# A fitted model's guesses for known or invented materials (not simulated directly)

Calculations on AuAlSc2Ge2 in P-6m2 with ML-r2SCAN yield a shear modulus of 51 GPa.